At the ML-r2SCAN level, amorphous Ge₁₃As₅Te₄₈Se₃₄ (remark: a learned potential made the glass) shows an ε(0) of 19.

According to ML-r2SCAN+D3, amorphous Ge17As17S66 (remark: a learned potential made the glass) has an estimated bandgap energy with band tails omitted of 2.4 eV.

At the ML-r2SCAN level, ErAgO2 (R-3m) shows a direction-averaged phonon thermal conductivity of the isotopically pure crystal at 300 K from the Boltzmann transport equation with r2SCAN of 14 W m-1 K-1.

According to ML-r2SCAN, La₂PdCu₃Zn₄ (P4̄m2) has a plasma frequency of 4.4 eV.